Estimated by a model fitted to DFT

Q: What does estimated r²SCAN+rVV10 give for the Co2MnSi(110)/PtIn2(111) interface?
A: The work of separation W_sep is 2.2 J m-2.

Q: What does estimated r²SCAN+rVV10 give for the Na(110)/MgB2(0001) interface?
A: The work of separation W_sep is 1.96 J m-2.

Q: What does estimated r²SCAN+rVV10 give for I4/m Ta4N5(100) on Cmcm BaZnOS(110) (remark: this method failed a lab check: work of separation)?
A: The work of separation W_sep is 2.24 J m-2.

Q: What does estimated r²SCAN+rVV10 give for the MoB(001)/SiO2(001) [P41212] interface (remark: this method failed a lab check: work of separation)?
A: The work of separation W_sep is 1.86 J m-2.

Q: What does estimated r²SCAN+rVV10 give for the CaTi2O4(010)/AlN(10-10) interface (remark: this method failed a lab check: work of separation)?
A: The work of separation W_sep is 2.42 J m-2.

Task: estimate the estimated r²SCAN+rVV10 result for the Cr2AlC(0001)/Fe2O3(0001) interface (remark: this method failed a lab check: work of separation).
Answer: work of separation W_sep 3.45 J m-2

Task: estimate the estimated r²SCAN+rVV10 result for the Li2Se(111)/K3Sb(10-10) interface.
Answer: work of separation W_sep 0.33 J m-2

Task: estimate the estimated r²SCAN+rVV10 result for the FeNi3(111)/Li2O(111) interface (remark: this method failed a lab check: work of separation).
Answer: work of separation W_sep 0.68 J m-2

Task: estimate the estimated r²SCAN+rVV10 result for the BaNb4O6(001)/CdSiAs2(101) interface (remark: this method failed a lab check: work of separation).
Answer: work of separation W_sep 0.61 J m-2

Task: estimate the estimated r²SCAN+rVV10 result for Pm-3m ZrIr3(100) on I4/mcm Pt3Ge(101).
Answer: work of separation W_sep 4.65 J m-2

Q: What does estimated r²SCAN+rVV10 give for Pnma Ir2Si(001) on P6/mmm YSi2(10-10)?
A: The work of separation W_sep is 4.01 J m-2.

Q: What does estimated r²SCAN+rVV10 give for the BaZnOS(110)/CdTe(110) interface?
A: The work of separation W_sep is 0.86 J m-2.